# ML estimates for possibly hypothetical materials

formula; symmetry; case; method; remark; result
Ca₈Pd₅Au; No. 82; neutral calcium vacancy defect, in the calcium-rich limit; ML-r2SCAN; -; energy of formation 1.81 eV
dialuminum trisulfide; No. 9; (010)-oriented surface; ML-r2SCAN; -; ionization potential 6.39 eV
Pt(100)/ML GaS contact; -; -; ML-r2SCAN+rVV10 with HSE06 band edges; this method failed a lab check; n-type Schottky barrier height 1.11 eV
Mg₃GaN₃; No. 14; -; ML-r2SCAN; -; hole eff. mass 2.39 m_e
Mg₆VGa₂Ag₂S₁₁; No. 6; -; ML-r2SCAN; -; electronic part of the relative permittivity at the r²SCAN level 5.06
Sn₄TeSe₇; No. 160; -; ML-r2SCAN; -; clamped-ion dielectric permittivity ε(∞) 10.1
LaSn₂S₂I₃; No. 63; (130)-oriented surface; ML-r2SCAN; -; surface energy per unit area 0.11 J/m2
ZrO₂ with a largely disordered NiW metal gate; -; -; ML-r2SCAN; a learned potential made the glass; work of adhesion Wad for rigid separation 3.20 J/m2
Ba₄Sr₂Ni₅N₁₅; No. 155; -; ML-r2SCAN+U and HSE06; -; static relative permittivity 14.6
silicon hafnium oxynitride glass (Si₀.₉₅Hf₀.₀₅O₀.₂₇N₁.₁₅₃); -; -; ML-r2SCAN+rVV10; a learned potential made the glass; Young's modulus (Y) 223 GPa
AgZr₆O; No. 123; -; ML-r2SCAN; -; predicted band gap 0.00 eV
CuAl2Se4; I-4; (001) surface; ML-r2SCAN+D4; -; surface energy per unit area 0.43 J/m2
tetragonal SnF₄(001)/cubic ZnSe(110) heterointerface; -; -; ML-r2SCAN+rVV10 with HSE06 band edges; -; VBM of SnF₄ relative to ZnSe -5.36 eV
AlAs/Al₀.₃₇₅Ga₀.₆₂₅As₀.₀₆₂₅P₀.₉₃₇₅ heterojunction, coherently strained to (001)-oriented GaAs; -; -; ML-HSE06 + SOC; this method failed a lab check; VBM of AlAs relative to Al₀.₃₇₅Ga₀.₆₂₅As₀.₀₆₂₅P₀.₉₃₇₅ -0.08 eV
InSbTe; Pnma; In and Te on each other's sites, charge: 0; ML-r2SCAN; -; formation energy of a pair of neighbouring anti-site defects 2.11 eV
Fe₂₄Al₇Sn; No. 12; -; ML-r2SCAN; -; bulk modulus B 151 GPa
RaSrO2; Cmcm; Nd on Ra's site; ML-r2SCAN with HSE06 band edges; "further charges may be stable; 4f levels left out"; charge-state transition level (+/0) referenced to the VBM 3.70 eV
TlY₄S₃; No. 194; -; ML-r2SCAN+rVV10; -; bulk modulus B 86 GPa
SrNbVO₆; No. 15; -; ML-HSE06 with spin-orbit coupling where it matters, over all directions; -; average electron effective mass 6.2 m_e
rock-salt HoAs(100) contact to hexagonal Na₃P(0001); -; -; ML-r2SCAN+rVV10 with HSE06 band edges; "this method failed a lab check; 4f levels left out"; n-type Schottky barrier height 0.46 eV
Sc6GeS4; Cmcm; (112) surface; ML-r2SCAN+rVV10; -; vacuum work function 3.22 eV
La₂TiO₅; No. 62; niobium at the titanium position; ML-r2SCAN with HSE06 band edges; further charges may be stable; charge-state transition level (0/−) referenced to the VBM 4.65 eV
amorphous Au78Si22 oxide; -; -; ML-r2SCAN; a learned potential made the glass; energy of formation per atom -1.59 eV/atom
TaRh₂Cu; No. 123; -; ML-r2SCAN; -; Drude plasma energy ħΩ_p 3.03 eV
Y₂NiPt; No. 31; -; ML-r2SCAN; -; Drude plasma energy ħΩ_p 3.62 eV
GaAs₁₋ₓSbₓ (x = 0.625)/Zn₀.₅₆₂₅Mg₀.₄₃₇₅Se₀.₁₂₅Te₀.₈₇₅ heterojunction, coherently strained to (001)-oriented InP; -; -; ML-HSE06 + SOC; this method failed a lab check; VBM of GaAs₀.₃₇₅Sb₀.₆₂₅ relative to Zn₀.₅₆₂₅Mg₀.₄₃₇₅Se₀.₁₂₅Te₀.₈₇₅ 0.82 eV
Mo₅Zn; No. 12; -; ML-r2SCAN; -; Drude plasma energy ħΩ_p 4.36 eV
K₄MgSb₂; No. 166; (101̄7)-oriented surface; ML-r2SCAN; -; surface energy per unit area 0.21 J/m2
HfSiO₄ with a Ni₃Ga metal gate; -; -; ML-r2SCAN; "a learned potential made the glass; this method failed a lab check"; effective work function 4.45 eV
BeSiP2; I-42d; interstitial P; ML-HSE06; further charges may be stable; charge-state transition level (+/0) referenced to the VBM 1.03 eV
VIr3 on AlP(001); -; -; ML-r2SCAN with HSE06 band edges; this method failed a lab check; n-type Schottky barrier height 0.74 eV
SmOCl; P4/nmm; Cl migration by the interstitial mechanism, path: the easiest; ML-r2SCAN+rVV10 on a learned potential's paths; -; activation energy for migration 0.14 eV